Surrogate-model predictions for possibly hypothetical materials

crystal	space group	case	functional	remark	result
Er3Si5 on AlN(000-1)	-	-	ML-r2SCAN	-	specific interface energy γi 1.27 J m-2
Ge/Al₀.₅₆₂₅Ga₀.₄₃₇₅As₀.₄₃₇₅Sb₀.₅₆₂₅ (substrate: GaAs(001))	-	-	ML-HSE06 + SOC	this method failed a lab check	band offset VBM(Ge) − VBM(Al₀.₅₆₂₅Ga₀.₄₃₇₅As₀.₄₃₇₅Sb₀.₅₆₂₅) 0.16 eV
Y2In9Sn	P6/mmm	-	ML-r2SCAN	-	plasma energy ħω_p 5.34 eV
amorphous La₂O₃/CaO-doped ZrO₂ (15.6 mol% La₂O₃ and 9.2 mol% CaO)	-	-	ML-r²SCAN+rVV10	a learned potential made the glass	elastic modulus 113 GPa
Hf₃Co₂Zn	#123	(100) facet	ML-r2SCAN	-	WF 3.91 eV
Na7Ca2GaSi6B12	Imm2	-	ML-r2SCAN	-	ΔEf -0.21 eV/atom
BaZrTa₂Si₂O₁₂	#4	-	ML-r2SCAN	-	CBM effective mass 2.29 mₑ
a-Te₈₀Ge₁₁Si₉	-	-	an ML model of a learned potential	-	density ρ 5.17 g/cm³